Estimated by a model fitted to DFT

crystal & space group & system & functional & result \\
\hline
ZnTe & F-43m & Y on Zn moving with a neighbouring V_Zn in charge state -1, zinc-blende & ML-estimated r2SCAN & long-range migration barrier 1.56 eV \\
ZnO & P63mc & Fe on Zn moving with a neighbouring V_Zn in charge state -2, wurtzite & ML-estimated r2SCAN & long-range migration barrier 1 eV \\
YOF & R-3m & +1 state of B in interstitial configuration, rhombohedral & surrogate r2SCAN & hopping barrier for long-range diffusion 1.09 eV \\
GaP & - & interstitial Mo carrying total charge +3, zinc-blende & ML-r2SCAN & migration enthalpy 1.8 eV \\
WSe2 & P63/mmc & interstitial Ta atom with charge 0, bulk 2H & surrogate r2SCAN & rate-limiting migration barrier 1.71 eV \\
fluorite CaF2 & - & vacancy-mediated Sn_Ca (V_Ca partner), q = 0 & ML-estimated r2SCAN & hopping barrier for long-range diffusion 2.4 eV \\
MgO & Fm-3m & +1 state of Nb on the Mg site paired with a Mg vacancy, rock-salt & ML-predicted r2SCAN & hopping barrier for long-range diffusion 3.57 eV \\
bixbyite Sc2O3 & - & F_O + V_O complex carrying total charge +1 & ML-estimated r2SCAN & migration enthalpy 2.21 eV \\
Ge & - & interstitially diffusing W in the +3 charge state, diamond-cubic & ML-r2SCAN & rate-limiting migration barrier 1.35 eV \\
Cu2O & - & Br interstitial in the -1 charge state, cuprite & estimated r2SCAN & activation energy for migration 0.23 eV \\
Al2O3 & R-3c & interstitial chromium diffusion, corundum, charge +2 & ML-predicted HSE06 & migration barrier 3.75 eV \\
GaAs & - & interstitial Ge in charge state +4, zinc-blende & surrogate HSE06 & migration barrier 1.74 eV \\
AlAs & - & N_As–V_As complex, q = -2, zinc-blende & ML-r2SCAN & hopping barrier for long-range diffusion 2.89 eV \\
C & - & Pt interstitial, q = +1, diamond-cubic & ML-estimated r2SCAN & migration barrier 3.83 eV \\
SiC & F-43m & interstitially diffusing Cr in the +2 charge state, 3C & surrogate r2SCAN & migration barrier 3.31 eV \\
BeO & - & diffusing Pt interstitials carrying total charge +2, wurtzite & ML-r2SCAN & kinetic barrier to long-range diffusion 1.5 eV \\